Machine-learning estimates, not calculations

## P63/mmc WSe2(0001) on Pbca HfO2(010)
surrogate r2SCAN+rVV10 results
ideal work of separation: 0.3 J/m2

## tetragonal Mo5Si3(110)/orthorhombic W2C(010) junction
surrogate r2SCAN+rVV10 results
ideal work of separation: 4.7 J/m2

## fcc Ac(111)/cubic Ar(111) junction
surrogate r2SCAN+rVV10 results
remark: this method failed a lab check: work of separation
ideal work of separation: 0.1 J/m2

## β-W(111)/orthorhombic CaH2(001) junction
surrogate r2SCAN+rVV10 results
remark: this method failed a lab check: work of separation
ideal work of separation: 2.5 J/m2

## trigonal V6C5(0001)/fcc Au(111) junction
surrogate r2SCAN+rVV10 results
ideal work of separation: 3.1 J/m2

## cubic DyH2(110)/rosiaite-type PbSb2O6(10-11) junction
surrogate r2SCAN+rVV10 results
remark: this method failed a lab check: work of separation
ideal work of separation: 2.5 J/m2

## hexagonal C(0001)/fcc Au(100) junction
surrogate r2SCAN+rVV10 results
ideal work of separation: 0.5 J/m2

## fcc Ag(100)/L-Mg2NF(100) junction
surrogate r2SCAN+rVV10 results
remark: this method failed a lab check: work of separation
ideal work of separation: 1.1 J/m2

## cubic RhSi(110)/hexagonal Ti(10-10) junction
surrogate r2SCAN+rVV10 results
ideal work of separation: 4.3 J/m2

## bcc V(100)/413 MAX phase AlTi4N3(0001) junction
surrogate r2SCAN+rVV10 results
ideal work of separation: 4.1 J/m2

## Fm-3m DyH2(110) on Pm-3m YAg(110)
surrogate r2SCAN+rVV10 results
ideal work of separation: 1.8 J/m2

## cubic HfPdSn(100)/zinc-blende ZnTe(110) junction
surrogate r2SCAN+rVV10 results
ideal work of separation: 1.1 J/m2